amorphous Sn56Zn39In5 oxide was studied in ML-r²SCAN+rVV10 (remark: a learned potential made the glass), where its mass per unit volume equals 6.4 g/cc.
Within ML-r²SCAN, a-Fe₆₂Ta₂₃B₁₅ (remark: a learned potential made the glass) is found to have a mass per unit volume of 10.6 g/cc.
melt-quenched amorphous 51.9SiO₂·40SnO₂·8.1In₂O₃ was studied in ML-r²SCAN+rVV10 (remark: a learned potential made the glass), where its mass per unit volume equals 4.4 g/cc.
Within ML-r²SCAN, melt-quenched amorphous Fe₄₃B₃₈P₁₉ (remark: a learned potential made the glass) is found to have a mass per unit volume of 5.9 g/cc.